Surrogate-model predictions

ML-HSE06 run on c-In2O3, iodine–antimony complex (I_O–Sb_In) finished: association energy (energy released on pairing) for I_O^{•} + Sb_In^{••} -> (I_O-Sb_In)^{•••} = -0.91 eV
ML-estimated r2SCAN run on orthorhombic HfO2 [Pca2_1, No. 29], diffusion of oxygen-site phosphorus via oxygen vacancies, polar orthorhombic, charge state -1 finished: migration barrier = 3.05 eV
ML-predicted HSE06 run on monoclinic ZrO2 [P21/c], La on Zr's site next to interstitial O finished: association energy (energy released on pairing) for E_F = E_v + E_g/2 = 0.24 eV
surrogate HSE06 run on cubic diamond (C), fluorine–iron complex (F_i–Fe_i) finished: association energy (energy released on pairing) for p-type limit, E_F = E_v = 3.05 eV